Estimated by a model fitted to DFT

bulk 2H-MoS2, complex of substitutional nitrogen on the sulfur sublattice and a Cl_i interstitial
functional: ML-HSE06
binding energy (Fermi level at mid-gap): 1.54 eV

α-Al2O3, single Cl interstitial in the first coordination shell of a single Fe interstitial
functional: ML-predicted HSE06
E_B (neutral): 1.65 eV

zinc-blende SiGe, carbon on the silicon site next to a scandium atom occupying a germanium site, an ordered alloy
functional: ML-HSE06
binding energy (positive if they attract) (between neutral defects): 0.67 eV

m-ZrO2, Ge_Zr-W_Zr complex
functional: surrogate HSE06
reaction energy gain for Ge_Zr(+1) + W_Zr(+2) → Ge_Zr–W_Zr(+3): 0.04 eV

rhombohedral LaAlO3, complex of oxygen at a lanthanum site and sulfur at an oxygen site
functional: ML-estimated HSE06
binding energy of the pair in charge state +3: 2.56 eV

zinc-blende GaAs, Si_As substitutional defect and one F atom in an interstitial position on neighbouring sites
functional: ML-HSE06
pair binding energy for a Fermi level at mid-gap: 0.01 eV

c-In2O3, Hf atom occupying an In site beside B on the In site
functional: surrogate HSE06
binding energy in the neutral charge state: 0.18 eV

diamond cubic Si (Fd-3m), first-neighbour pair formed by K at an interstitial site and a single S atom replacing Si
functional: ML-estimated HSE06
defect-pair binding energy for S_Si(+1) + K_i(+1) → S_Si–K_i(+2): -0.06 eV

bixbyite Sc2O3, Mg on the Sc site paired with Se on the O site
functional: ML-HSE06
binding energy (positive if they attract) (between neutral defects): 1.7 eV

wurtzite GaN, complex of a La atom occupying a Ga site and Mn replacing a Ga atom
functional: ML-predicted HSE06
binding energy (positive if they attract) (Fermi level at mid-gap): 0.38 eV

3C-SiC, nearest-neighbor pair of Te on the C site and Sc in place of one Si atom
functional: ML-HSE06
binding energy evaluated at the valence band's top: 0.97 eV

β-Si3N4, complex of a single As atom replacing Si and a single Si atom replacing N at nearest-neighbour separation
functional: surrogate HSE06
binding energy of the -2 complex: 2.62 eV

diamond-cubic Ge, I on the Ge site next to interstitial Mn
functional: surrogate HSE06
binding energy (positive if they attract) (I_Ge(+1) + Mn_i(0) + e⁻ → I_Ge–Mn_i(0)): 0.88 eV

InGaZnO4 (P2/m), first-neighbour pair formed by Be occupying one Zn site and Mn at a site normally held by Zn, an ordered alloy
functional: ML-predicted HSE06
complex binding energy with E_F at the valence band's top: -0.18 eV

rutile titania, vanadium interstitial complexed with boron incorporated on the titanium sublattice
functional: ML-estimated HSE06
association energy (> 0 is attractive) for B_Ti (q = -1) + vanadium_i (q = 0) → (B_Ti–vanadium_i) (q = -1): 0.79 eV

polar orthorhombic HfO2, S on the O site beside La substituting for Hf
functional: ML-predicted HSE06
pair binding energy (La_Hf(-1) + S_O(-1) → La_Hf–S_O(-2)): 0.27 eV

β-Ga2O3, P on the O site paired with a Fe_i interstitial
functional: ML-estimated HSE06
binding energy of the complex formed via P_O(+5) + Fe_i(+2) → P_O–Fe_i(+7): -2 eV

quartz-type GeO2, Li occupying one Ge site in the first coordination shell of the N interstitial
functional: ML-predicted HSE06
binding energy (Fermi level at the host's own trapped hole's level): 1.85 eV

hexagonal BN, O on N's site next to W on B's site
functional: ML-predicted HSE06
binding energy for E_F pinned at the valence band's top: -2.54 eV

Hf0.5Zr0.5O2 in hafnia's polar orthorhombic form, with Hf and Zr in alternate (001) planes, Zn on the Hf sublattice paired with the La-on-Zr substitution at nearest-neighbour distance
functional: estimated HSE06
binding energy for all-neutral constituents: 1.23 eV

wurtzite AlN, V_Al vacancy beside As substituting for N
functional: surrogate HSE06
binding energy when E_F lies at mid-gap: 3.32 eV

CuAu-I ordered InGaAs2 (P-4m2), Y_Ga substitution next to a V_In vacancy, an ordered alloy
functional: surrogate HSE06
binding energy of the -1 complex: 0.39 eV

diamond, P on the C sublattice immediately neighbouring one N atom in an interstitial position
functional: estimated HSE06
binding energy with the Fermi level at the valence band's top: -0.98 eV

zinc-blende InP (F-43m), Ta_In-C_i pair
functional: estimated HSE06
reaction energy gain for Ta_In(+1) + C_i(0) → Ta_In–C_i(+1): 1.14 eV

alpha-quartz SiO2 (P3221), N_O substitution beside Al replacing a Si atom
functional: ML-predicted HSE06
energy released by the reaction Al_Si(-1) + N_O(0) → Al_Si–N_O(-1): -0.15 eV

zircon-type HfSiO4, Na substituting for Hf adjacent to a vacancy left by a missing Hf atom
functional: ML-HSE06
neutral-state association energy: 1.76 eV

cuprite Cu2O, substitutional In on the Cu site and one In atom in place of a host Cu atom on neighbouring sites
functional: surrogate HSE06
energy released by the reaction In_Cu(0) + In_Cu(+1) → In_Cu–In_Cu(+1): 0.15 eV

bulk 2H-WS2, Fe_W substitution beside Ca on the W site
functional: ML-predicted HSE06
E_B (neutral): 0.54 eV

wurtzite ZnO, Fe_Zn-Mg_Zn complex
functional: ML-HSE06
binding energy (positive if they attract) (Fe_Zn(+2) + Mg_Zn(0) → Fe_Zn–Mg_Zn(+2)): 0 eV

α-SnO (P4/nmm), nearest-neighbor pair of a Mn atom at an interstitial site and K substituting for Sn
functional: ML-predicted HSE06
complex binding energy, K_Sn(-1) + Mn_i(+2) → K_Sn–Mn_i(+1): 0.66 eV

rutile SnO2 (P42/mnm), C on Sn's site next to interstitial Fe
functional: ML-HSE06
binding energy (positive if they attract) (C_Sn(0) + Fe_i(+3) → C_Sn–Fe_i(+3)): 1.87 eV

zinc-blende ZnTe, complex of one As atom in place of a host Zn atom and substitutional Mo on the Zn site at nearest-neighbour separation
functional: ML-predicted HSE06
binding energy evaluated at the valence band's top: -0.17 eV